Machine-learning estimates, not calculations

Q: What does surrogate r²SCAN+rVV10 give for Pm-3n V3Sn(110) on P3221 SiO2(01-11) (remark: this method failed a lab check: work of separation)?
A: The work of separation is 2.63 J/m².

Task: estimate the surrogate r²SCAN+rVV10 result for D019 Ti3Al(0001)/rhombohedral CaCO3(10-11) (remark: this method failed a lab check: work of separation).
Answer: work of separation 0.85 J/m²

Task: estimate the surrogate r²SCAN+rVV10 result for cubic K2PtCl6(110)/cubic CuCl(110).
Answer: work of separation 0.24 J/m²

Q: What does surrogate r²SCAN+rVV10 give for monoclinic HfO2(111)/wolframite-type InNbO4(11-1)?
A: The work of separation is 2.63 J/m².

Q: What does surrogate r²SCAN+rVV10 give for orthorhombic Sr2PdO3(001)/trigonal BaMg2As2(10-11)?
A: The work of separation is 0.76 J/m².

Task: estimate the surrogate r²SCAN+rVV10 result for Fe2P-type Pd2Si(0001)/hexagonal AuSn(10-10).
Answer: work of separation 1.97 J/m²

Q: What does surrogate r²SCAN+rVV10 give for a Li(110)/YOF(0001) stack (remark: this method failed a lab check: a work of adhesion's change between two substrates)?
A: The work of separation is 0.69 J/m².

Q: What does surrogate r²SCAN+rVV10 give for P-3m1 Ni2In3(0001) on R-3m RbLaS2(0001) (remark: this method failed a lab check: work of separation)?
A: The work of separation is 0.32 J/m².

Task: estimate the surrogate r²SCAN+rVV10 result for cubic TbHg(100)/hexagonal MgTe(10-10) (remark: this method failed a lab check: work of separation).
Answer: work of separation 1.27 J/m²

Q: What does surrogate r²SCAN+rVV10 give for tetragonal Pd4Se(100)/cubic CoGa(110)?
A: The work of separation is 3.38 J/m².

Q: What does surrogate r²SCAN+rVV10 give for CuZn(110) on W2B(101) (CuAl2 structure) (remark: this method has passed no lab check, and failed one on pairs that react)?
A: The work of separation is 3.7 J/m².

Q: What does surrogate r²SCAN+rVV10 give for a Ba(110)/polar orthorhombic hafnia-structured HfO2(110) stack (remark: this method failed a lab check: a work of adhesion's change between two substrates)?
A: The work of separation is 1.15 J/m².

Q: What does surrogate r²SCAN+rVV10 give for C2/m TaAs2(20-1) on P-3m1 ZrS2(0001) (remark: this method failed a lab check: work of separation)?
A: The work of separation is 0.37 J/m².

Q: What does surrogate r²SCAN+rVV10 give for cubic LaPd3(100)/trirutile ZnSb2O6(100) (remark: this method failed a lab check: work of separation)?
A: The work of separation is 2.67 J/m².

Task: estimate the surrogate r²SCAN+rVV10 result for B32 LiGa(111)/B3 AlSb(111)A (remark: this method failed a lab check: work of separation).
Answer: work of separation 1.32 J/m²

Q: What does surrogate r²SCAN+rVV10 give for hexagonal Zr5Al3C(0001)/rhombohedral SnSb2Te4(0001) (remark: this method failed a lab check: work of separation)?
A: The work of separation is 2.1 J/m².

Q: What does surrogate r²SCAN+rVV10 give for cubic YB12(110)/cubic SnTe(110) (remark: this method failed a lab check: work of separation)?
A: The work of separation is 1.41 J/m².

Task: estimate the surrogate r²SCAN+rVV10 result for P-AuBr(001)/sodalite-type Ca4Al6O13(100).
Answer: work of separation 0.29 J/m²

Q: What does surrogate r²SCAN+rVV10 give for Fm-3m TiN(100) on Cmcm CaPtO3(001) (remark: this method failed a lab check: work of separation)?
A: The work of separation is 1.99 J/m².

Q: What does surrogate r²SCAN+rVV10 give for I4/mmm MoSi2(110) on P6/mmm MgB2(10-10)?
A: The work of separation is 3.47 J/m².

Task: estimate the surrogate r²SCAN+rVV10 result for cubic TiIr3(100)/tetragonal NbP(001).
Answer: work of separation 5.48 J/m²

Q: What does surrogate r²SCAN+rVV10 give for Fm-3m InTe(110) on P6/mmm ScB2(10-11)?
A: The work of separation is 1.83 J/m².

Q: What does surrogate r²SCAN+rVV10 give for orthorhombic BaAg2(011)/hexagonal Ti(0001)?
A: The work of separation is 1.99 J/m².

Q: What does surrogate r²SCAN+rVV10 give for rhombohedral PdCoO2(01-15)/SiO2(001) (P41212) (remark: this method failed a lab check: work of separation)?
A: The work of separation is 2.01 J/m².

Task: estimate the surrogate r²SCAN+rVV10 result for FeB-type TiB(001)/B1 TbTe(100).
Answer: work of separation 2.01 J/m²

Q: What does surrogate r²SCAN+rVV10 give for hexagonal LaZn5(0001)/cubic CdTe(111)A (remark: this method failed a lab check: work of separation)?
A: The work of separation is 1.21 J/m².

Task: estimate the surrogate r²SCAN+rVV10 result for Pm-3m PrMg(100) on P63/mmc BaAgP(10-10) (remark: this method failed a lab check: work of separation).
Answer: work of separation 1.35 J/m²

Task: estimate the surrogate r²SCAN+rVV10 result for tetragonal Nb5Si3(110)/B2 NdHg(100).
Answer: work of separation 2.99 J/m²

Task: estimate the surrogate r²SCAN+rVV10 result for Cmcm Hf3AlN(001) on P-3m1 Ba5Nb4O15(0001) (remark: this method failed a lab check: work of separation).
Answer: work of separation 1.39 J/m²

Task: estimate the surrogate r²SCAN+rVV10 result for trigonal Ge2As2Te5(0001)/rhombohedral CuRhO2(11-20).
Answer: work of separation 1.1 J/m²

Q: What does surrogate r²SCAN+rVV10 give for cubic PdCu3(110)/rhombohedral CsICl2(10-11) (remark: this method failed a lab check: work of separation)?
A: The work of separation is 1.62 J/m².

Task: estimate the surrogate r²SCAN+rVV10 result for wurtz-stannite Cu2MgSiSe4(110)/hexagonal GaN(10-10).
Answer: work of separation 0.78 J/m²